Machine-learning estimates, not calculations

Q: What does surrogate HSE06 give for a complex of a Ge substitutional on Zr and an Ag substitutional on Zr in m-ZrO2 (remark: shallow levels aren't counted)?
A: The trap level E_t − E_v (3-/5-) is 4.25 eV.

Task: estimate the ML-HSE06 result for a complex of an Y substitutional on Si and a C substitutional on O in α-quartz SiO2 (remark: shallow levels aren't counted).
Answer: trap depth E_c − E_t (3+/+) 6.14 eV

Q: What does ML-HSE06 give for Fe migration by the interstitial mechanism in Al2O3 in C2/m (θ-phase, charge +2)?
A: The migration barrier is 0.55 eV.

Task: estimate the estimated HSE06 result for a complex of a Sc substitutional on Ga and a B substitutional on Ga in GaSb.
Answer: binding energy E_b (Fermi level at the conduction band minimum, positive means attraction) 0.08 eV

Task: estimate the ML-HSE06 result for a complex of a N substitutional on O and a Lu substitutional on Hf in monoclinic HfO2 in P2_1/c, No. 14.
Answer: binding energy E_b (Lu_Hf′ + N_O′ -> (Lu_Hf–N_O)′′, positive means attraction) -0.42 eV

Task: estimate the estimated HSE06 result for Si-vacancy-assisted migration of Si-site O in 4H-SiC in P6_3mc, No. 186 (singly positive).
Answer: migration barrier 7.37 eV

Task: estimate the surrogate HSE06 result for B-vacancy-assisted migration of B-site Zr in zincblende BAs in F-43m, No. 216 (doubly negative).
Answer: migration barrier 3.96 eV

Q: What does ML-estimated HSE06 give for Ge on C's site next to interstitial F in C in Fd-3m?
A: The binding energy E_b (Fermi level at the valence band maximum, positive means attraction) is 0.41 eV.

Q: What does ML-estimated HSE06 give for Zn-vacancy-assisted migration of Zn-site Fe in ZnO (singly positive)?
A: The migration barrier is 1.78 eV.

Task: estimate the surrogate HSE06 result for a complex of Be in an interstitial position and a Sn substitutional on Ga in beta-Ga2O3 in C2/m, No. 12 (remark: shallow levels aren't counted).
Answer: trap depth E_c − E_t (3+/+) 0.63 eV

Q: What does estimated HSE06 give for a complex of a Zn substitutional on B and an Al substitutional on B in zincblende BN (remark: shallow levels aren't counted)?
A: The trap level E_t − E_v (0/-) is 1.19 eV.

Q: What does ML-predicted HSE06 give for Ta on Ga's site next to interstitial Ni in zinc-blende GaAs in F-43m?
A: The binding energy E_b (neutral pair from neutral constituents, positive means attraction) is 0.29 eV.

Task: estimate the surrogate HSE06 result for a complex of a N self-interstitial and a Nb substitutional on Ga in GaN.
Answer: binding energy E_b (Nb_Ga• + N_i× -> (Nb_Ga–N_i)•, positive means attraction) 1.87 eV

Task: estimate the estimated HSE06 result for a complex of Fe in an interstitial position and a substitutional Pd dopant in Si (remark: shallow levels aren't counted).
Answer: trap level E_t − E_v (0/-) 0.95 eV

Q: What does ML-predicted HSE06 give for a complex of a Sn substitutional on Al and a C substitutional on N in AlN (remark: shallow levels aren't counted)?
A: The trap level E_t − E_v (+/0) is 0.91 eV.

Q: What does ML-r²SCAN give for Ga-vacancy-assisted migration of Ga-site Be in GaP (net charge -4)?
A: The migration barrier is 2.08 eV.